Estimated by a model fitted to DFT

At the ML-estimated HSE06 level, a complex of scandium in place of one carbon atom and an extra, interstitial copper atom in 4H-SiC shows a charge-neutral pair binding energy of 2.38 eV.
At the estimated HSE06 level, a Fe atom occupying a Mo site next to Sr replacing a Mo atom in bulk 2H-MoS2 shows an equilibrium binding energy at the valence band's top of 0.34 eV.
According to ML-estimated HSE06, an In atom occupying a Sr site beside substitutional As on the Sr sublattice in tetragonal SrTiO3 (remark: shallow levels aren't counted) has a -1/-3 level relative to the VBM of 3.37 eV.
According to ML-estimated HSE06, W on Hf's site next to interstitial Cr in ferroelectric orthorhombic HfO2 has a binding energy (positive if they attract) (W_Hf(-1) + Cr_i(0) → W_Hf–Cr_i(-1)) of 1.07 eV.
According to ML-estimated HSE06, Au on interstitial sites with charge +3 in tetragonal ZrO2 has a diffusion barrier of 2.38 eV.
According to ML-predicted HSE06, the 1NN complex of one Co atom in an interstitial position with Ga at a site normally held by B in cubic BN has a pair binding energy (Ga_B(0) + Co_i(-1) → Ga_B–Co_i(-1)) of 1.09 eV.
At the ML-predicted r2SCAN level, Ni_Ga–V_Ga pair in charge state +1 in GaSb (zinc-blende) shows a migration barrier of 1.4 eV.
At the ML-predicted r2SCAN level, Cu in interstitial configuration carrying total charge +3 in TiO2 [P42/mnm] (rutile) shows a migration barrier of 0.44 eV.
At the ML-predicted HSE06 level, a complex of Sn occupying one Ge site and Ga occupying one Ge site at nearest-neighbour separation in alpha-quartz GeO2 [P3121] shows a complex binding energy, Ga_Ge(0) + Sn_Ge(0) → Ga_Ge–Sn_Ge(0) of 0.17 eV.
According to estimated HSE06, Ca on Ga's site next to Si on N's site in wurtzite GaN [P63mc] has a binding energy for all-neutral constituents of 1.21 eV.
At the ML-predicted HSE06 level, an As atom occupying a N site next to substitutional B on the Si sublattice in orthorhombic Si2N2O (remark: shallow levels aren't counted) shows a ε(0/-1) referenced to the valence band edge of 2.83 eV.
According to estimated HSE06, an extra Li atom between lattice sites with the C_N substitutional defect as its nearest neighbour in w-AlN has a neutral binding energy of 4.9 eV.